These calculated values have been blurred a little, so none is exact

Calculations on Si on Hf's site next to Ta on Hf's site in monoclinic HfO2 in P21/c with approximate HSE06 yield a charge-state transition level (+/0) referenced to the VBM of 4.55 eV.